Estimates for ideal, clean interfaces

crystal & theory & remark & work of separation [J/m²] \\
\hline
β′-TaRu(111)/trigonal Rb2PtC2(10-10) interface & ML-estimated r2SCAN+rVV10 & this method failed a lab check: work of separation & 0.6 \\
fcc Cu(100)/orthorhombic Sr3P4(110) interface & ML-estimated r2SCAN+rVV10 & this method failed a lab check: work of separation & 1.43 \\
P63/mmc Zn(10-10) on P2/c LuTaO4(010) & ML-estimated r2SCAN+rVV10 & this method failed a lab check: work of separation & 0.39 \\
L10 MnPt(101)/cubic TiIr3(111) interface & ML-estimated r2SCAN+rVV10 & - & 4.83 \\
bcc Ta(100)/cubic AuZn(110) interface & ML-estimated r2SCAN+rVV10 & - & 3.54 \\
tetragonal MgF2(100)/orthorhombic GeSe(100) interface & ML-estimated r2SCAN+rVV10 & - & 0.23 \\
B27-TiB(210)/TaN(11-20) [P-62m] interface & ML-estimated r2SCAN+rVV10 & - & 3.43 \\
monoclinic CuAl(10-1)/CsCl-type TmTl(110) interface & ML-estimated r2SCAN+rVV10 & - & 2.25 \\
hexagonal Cd(10-10)/tetragonal Cu2CdSiTe4(103) interface & ML-estimated r2SCAN+rVV10 & this method failed a lab check: work of separation & 0.74 \\
Cmcm CsCuO(100) on P-421m AgYTe2(001) & ML-estimated r2SCAN+rVV10 & - & 0.65 \\
L21 Co2FeAl(111)/hexagonal NbN(10-10) interface & ML-estimated r2SCAN+rVV10 & - & 2.85 \\
palmierite-type Ba3P2O8(0001)/monoclinic Zn2V2O7(110) interface & ML-estimated r2SCAN+rVV10 & - & 0.39 \\
I41md NbAs(001) on Pm-3m Ca3SnO(100) & ML-estimated r2SCAN+rVV10 & this method failed a lab check: work of separation & 1.69 \\
hexagonal Ho(10-11)/tetragonal NbP(101) interface & ML-estimated r2SCAN+rVV10 & - & 3.99 \\
Im-3m W(110) on I-42d CuAlTe2(103) & ML-estimated r2SCAN+rVV10 & this method failed a lab check: work of separation & 2.21 \\
Mg(0001)–Ru-ended RuSi(111) interface & ML-estimated r2SCAN+rVV10 & this method has passed no lab check, and failed one on pairs that react & 2.72 \\